Learned estimates of DFT results for possibly hypothetical materials (not simulated directly).

According to ML-DFT-r2SCAN, a-SiO2-TiO2-Sc2O3 (molar ratio 87.8:10.2:2) (remark: a learned potential made the glass) has a formation energy per atom (ΔE<sub>f</sub>) of -2.96 eV/atom.
According to ML-DFT-r2SCAN, a-HfSiO<sub>4</sub> with a crystalline MoHf metal gate, with 4.5 O/nm² at the interface (remark: a learned potential made the glass) has an ideal work of separation with unrelaxed surfaces of 2.28 J/m².
At the ML model of a learned potential level, a-Sr<sub>0.42</sub>Si<sub>0.3</sub>Y<sub>0.28</sub>O<sub>1.047</sub>N<sub>0.262</sub> shows a density of 4.20 g/cm3.
At the ML-DFT-r2SCAN level, Y<sub>2</sub>Te<sub>4</sub>SO<sub>14</sub> (space group P-1, No. 2) shows a m<sub>h</sub>* of 6.2 m_e.
According to ML-DFT-HSE06, a substitutional vanadium impurity at the Ge site in Hg<sub>2</sub>Ge<sub>2</sub>AsP<sub>3</sub> (space group C2, No. 5) (remark: further charges may be stable) has a (0/-) acceptor level above the valence band of 0.20 eV.
At the ML-r2SCAN+rVV10 level, ErHS (space group P-6m2, No. 187) shows a B<sub>0</sub> of 109 GPa.
At the ML-r2SCAN+rVV10 level, the (001) surface of Ba4GeAt4 (space group C2/m) shows an ionization energy of 3.22 eV.
At the ML-DFT-r2SCAN level, a neutral vanadium monovacancy in VCeGe<sub>2</sub> (space group P2<sub>1</sub>/m, No. 11) (vanadium chemical potential at its upper limit) shows a formation enthalpy of 1.33 eV.
At the ML-DFT-r2SCAN level, molybdenum containing dissolved iodine at 850 kelvin shows a ΔG<sub>seg</sub> at grain boundaries of -1.70 eV.
At the ML-DFT-r2SCAN level, the (0 0 1) facet of Ga<sub>18</sub>Ge<sub>2</sub>Bi<sub>3</sub>Te<sub>4</sub>P<sub>9</sub> (space group I4/mmm, No. 139) shows a vacuum work function of 4.60 eV.
According to ML-DFT-r2SCAN, the (201) surface of Ti2Al5Ge (space group Cmmm) has a vacuum work function of 4.26 eV.
At the ML-DFT-r2SCAN level, the (10-12) surface of W3B4 (space group P-3m1) shows a vacuum work function of 4.68 eV.
According to ML-DFT-PBEsol, the (11-21) surface of Zr3CBiN (space group P-3m1) has a vacuum work function of 3.56 eV.
At the ML-r2SCAN+rVV10 level, the (1 1 2) facet of In<sub>4</sub>Ni<sub>5</sub> (space group C2/m, No. 12) shows a surface energy per unit area of 1.43 J/m².
At the ML-DFT-r2SCAN level, the (0 0 1) facet of TiHf<sub>2</sub>Al<sub>2</sub>N<sub>5</sub> (space group I4/mmm, No. 139) shows a vacuum work function of 2.21 eV.
At the ML-r2SCAN+U level, IrMoNi<sub>2</sub>Co<sub>2</sub>O<sub>10</sub> (space group C2/m, No. 12) (calculated at 300 K) shows a monoisotopic lattice thermal conductivity of 6.1 W m-1 K-1.